Estimates from a network trained on simulations for possibly hypothetical materials (not simulated directly)

ML-r²SCAN gives RhSbS3 in Pnma a Debye temperature of 305 K. ML-r²SCAN gives Gd<sub>2</sub>Ca<sub>2</sub>O<sub>5</sub> in Pbam an index of refraction of 1.99. ML-r²SCAN predicts that P6Pd2PbO15 in P3 has a hole Fröhlich coupling constant of 7.9. ML-r²SCAN predicts that Zn<sub>4</sub>Pd<sub>4</sub>Al<sub>3</sub> in Immm has an absorption cross section per unit volume of a small sphere in water from 700 to 1350 nm of 3.61 μm²/μm³. ML-r²SCAN predicts that Tl<sub>3</sub>LiSe<sub>2</sub>O<sub>8</sub> in P6<sub>3</sub>mc has a VB1–VB2 splitting of 0.000 eV. ML-r²SCAN predicts that InAuSn<sub>2</sub>S<sub>4</sub> in I-42m has an electron effective mass in the ab plane of 0.39 mₑ. ML-r²SCAN gives Li3Ti2Mn3Pd4 in R3m a lowest energy among non-FM spin configurations, referenced to FM of -35 meV per magnetic atom. ML-r²SCAN gives Ru<sub>2</sub>Ir<sub>3</sub>Sn<sub>5</sub>Nb<sub>10</sub> in Pmmn an optical reflectivity R at 633 nm of 57.9 %.